Learned estimates of DFT results for possibly hypothetical materials.

Calculations on the Si_B defect in KNa2BO3 [Pmmn] with ML-HSE06 (remark: further charges may be stable) yield a (+1/0) defect level above the top of the valence band of 2.3 eV. With ML-r2SCAN, we obtain for ZrRhPd2 [P4/mmm] an estimated VBM–CBM gap of 0.0 eV. With ML-r2SCAN+rVV10, we obtain for CsCuBr2 [Cmcm] a heat of formation of -1.2 eV per atom. Calculations on In0.5Al0.125Ga0.375As0.6875P0.3125/ZnS on AlSb(001) with ML-HSE06 with spin–orbit coupling (remark: this method failed a lab check) yield a conduction band offset E_c(second layer) − E_c(first layer) of 0.3 eV.